# Values estimated by a neural network

ML-r2SCAN with HSE06 band edges predicts that HfZn2 on top of 4H-SiC(0001) (remark: this method failed a lab check) has a Φ_Bn of 0.99 eV.
ML-r2SCAN+rVV10 gives BiYbPbBr in R3m, #160 a predicted energy band gap of 0.00 eV.
ML-r2SCAN predicts that KNi4P3O12 in Pnnm, #58 has an isotopically pure average lattice thermal conductivity at 300 K (r2SCAN, BTE) of 3.4 W/mK.
ML-r2SCAN+rVV10 gives AlSc3Se6 in Cmc21, #36 an average electron effective mass of 1.12 m₀.